Properties predicted by machine learning for known or invented materials (not calculations)

* Ta3CuNi18Ir2 (P4/mmm): ML-r2SCAN meta-GGA E$_{coh}$ 5.39 eV per atom
* MoNi$_{5}$ (P$\bar{6}$2m): ML-r2SCAN meta-GGA lowest principal unscreened plasma frequency 2.75 eV
* Cs$_{4}$As$_{4}$IO$_{15}$ (Fdd2), at 300 K: ML-r2SCAN meta-GGA frequency below which phonons contribute 90% of κ$_{L}$ 193 cm-1
* LuAuY (P$\bar{6}$2m): ML-r2SCAN meta-GGA ρ$_{0λ}$ product 24.9 ×10⁻¹⁶ Ω m²
* Zn2SeS (R-3m): ML-r2SCAN meta-GGA shear wave velocity 2.54 km s⁻¹
* Rh3CuAl3Si2 (P-62m): ML-r2SCAN meta-GGA V/N 13.5 Å³ per atom
* ScRuB$_{4}$ (Pbam): ML-r2SCAN meta-GGA ⟨ε$_{2}$^inter⟩ (800–2500 nm) 23.7
* Pt$_{3}$H$_{4}$ (Pm$\bar{3}$m): ML-r2SCAN meta-GGA V/N 9.67 Å³ per atom